# Machine-learning estimates (not calculations)

ML-r²SCAN with HSE06 band edges gives IrSn2/GaN (10-10) (remark: this method failed a lab check) a φBn of 1.29 eV.

ML-r²SCAN+rVV10 with HSE06 band edges predicts that the La2Zr2O7 (110)/Ag2ZnSiS4 (010) heterojunction has a ΔEv (La2Zr2O7 relative to Ag2ZnSiS4) of -1.14 eV.

ML-hybrid DFT (HSE06) predicts that the (011) surface plane of AgBi2KO4 (C2) (from the bulk band edges) has a valence band maximum below the vacuum level of 4.79 eV.

ML-DFT (PBEsol) predicts that the (113) surface plane of InLa4NaTe4 (P2/m) has an E_vac − EF of 3.37 eV.